glassy SiO2-MgO-Al2O3 (19.6 mol% MgO and 8.7 mol% Al2O3, balance SiO2) by ML-HSE06 hybrid DFT (remark: a learned potential made the glass) → predicted band gap including tail states 5.65 eV
glassy La2O3/Al2O3-doped SiO2 (9.3 mol% La2O3 and 7 mol% Al2O3) by ML-r2SCAN meta-GGA (remark: a learned potential made the glass) → predicted band gap including tail states 4.43 eV
glassy Te36Si22Ga19Ge13Se10 by ML-HSE06 hybrid DFT (remark: a learned potential made the glass) → predicted band gap excluding tail states 1.72 eV
glassy SiO2-SrO-Al2O3-TiO2 (38.6 mol% SrO, 13.6 mol% Al2O3 and 4.5 mol% TiO2, balance SiO2) by ML-HSE06 hybrid DFT (remark: a learned potential made the glass) → predicted band gap including tail states 5.05 eV
glassy Al2O3-CaO-SiO2-Ta2O5 (35.7 mol% SiO2, 21 mol% Al2O3 and 6.4 mol% Ta2O5, balance CaO) by ML-r2SCAN meta-GGA (remark: a learned potential made the glass) → predicted band gap including tail states 4.26 eV
glassy Te74Ga18As8 by ML-r²SCAN+D3 (remark: a learned potential made the glass) → predicted band gap excluding tail states 0.95 eV
amorphous Sb32Se68 by ML-HSE06 hybrid DFT (remark: a learned potential made the glass) → predicted band gap excluding tail states 1.43 eV
glassy SiO2-Y2O3-Sc2O3 (21.3 mol% Y2O3 and 20.6 mol% Sc2O3, balance SiO2) by ML-HSE06 hybrid DFT (remark: a learned potential made the glass) → predicted band gap including tail states 5.61 eV
amorphous Sr51Al21Y14Si14 oxide by ML-r2SCAN meta-GGA (remark: a learned potential made the glass) → predicted band gap including tail states 3.77 eV
glassy Se36As33Ga23Ge8 by ML-r²SCAN+D3 (remark: a learned potential made the glass) → predicted band gap excluding tail states 1.62 eV
glassy Si0.68Sr0.32OxNy (N/(N+O) = 0.06) by ML-r2SCAN meta-GGA (remark: a learned potential made the glass) → predicted band gap including tail states 3.82 eV
glassy Si0.47Y0.26Ta0.27OxNy (N/(N+O) = 0.23) by ML-HSE06 hybrid DFT (remark: a learned potential made the glass) → predicted band gap including tail states 3.95 eV
glassy Te79As21 by ML-HSE06 hybrid DFT (remark: a learned potential made the glass) → predicted band gap excluding tail states 1.19 eV
amorphous Al46Si44Sc10 oxide by ML-HSE06 hybrid DFT (remark: a learned potential made the glass) → predicted band gap including tail states 5.62 eV
glassy Se70S22As8 by ML-r²SCAN+D3 (remark: a learned potential made the glass) → predicted band gap excluding tail states 1.75 eV
glassy Te44Se26Sb25Ga5 by ML-HSE06 hybrid DFT (remark: a learned potential made the glass) → predicted band gap excluding tail states 1.32 eV
glassy Y2O3-SiO2-Ta2O5 (31.7 mol% Y2O3 and 9.2 mol% Ta2O5, balance SiO2) by ML-r2SCAN meta-GGA (remark: a learned potential made the glass) → predicted band gap including tail states 4.25 eV
amorphous Sb25Ge22S28Te25 by ML-HSE06 hybrid DFT (remark: a learned potential made the glass) → predicted band gap excluding tail states 1.56 eV
glassy Ba0.35Si0.34La0.31OxNy (N/(N+O) = 0.37) by ML-HSE06 hybrid DFT (remark: a learned potential made the glass) → predicted band gap including tail states 3.25 eV
glassy Te57Se34Si9 by ML-r²SCAN+D3 (remark: a learned potential made the glass) → predicted band gap excluding tail states 1.08 eV
glassy Ge32Se32Si22S14 by ML-r²SCAN+D3 (remark: a learned potential made the glass) → predicted band gap excluding tail states 1.55 eV
glassy SrO-SiO2 (44 mol% SiO2, balance SrO) by ML-r2SCAN meta-GGA (remark: a learned potential made the glass) → predicted band gap including tail states 4.11 eV
glassy Se92Ge8 by ML-HSE06 hybrid DFT (remark: a learned potential made the glass) → predicted band gap excluding tail states 2.28 eV
glassy S57Sb15Se10As9Si9 by ML-HSE06 hybrid DFT (remark: a learned potential made the glass) → predicted band gap excluding tail states 2.56 eV
glassy Te74Pb18Ga8 by ML-HSE06 hybrid DFT (remark: a learned potential made the glass) → predicted band gap excluding tail states 1.25 eV
glassy TiO2-Al2O3-GeO2 (22.9 mol% GeO2 and 14.3 mol% Al2O3, balance TiO2) by ML-r2SCAN meta-GGA (remark: a learned potential made the glass) → predicted band gap including tail states 2.99 eV
amorphous Sb17Ge18S49Te16 by ML-HSE06 hybrid DFT (remark: a learned potential made the glass) → predicted band gap excluding tail states 2.22 eV
glassy S45Se26Sb15As10Si4 by ML-HSE06 hybrid DFT (remark: a learned potential made the glass) → predicted band gap excluding tail states 2.17 eV
glassy Si0.81Al0.12Sc0.07OxNy (N/(N+O) = 0.39) by ML-r2SCAN meta-GGA (remark: a learned potential made the glass) → predicted band gap including tail states 3.14 eV
glassy S61As24Te15 by ML-HSE06 hybrid DFT (remark: a learned potential made the glass) → predicted band gap excluding tail states 2.15 eV
glassy SiO2-Sc2O3-TiO2 (21 mol% TiO2 and 10.5 mol% Sc2O3, balance SiO2) by ML-r2SCAN meta-GGA (remark: a learned potential made the glass) → predicted band gap including tail states 3.34 eV
glassy Se77As10Ge8S5 by ML-r²SCAN+D3 (remark: a learned potential made the glass) → predicted band gap excluding tail states 1.71 eV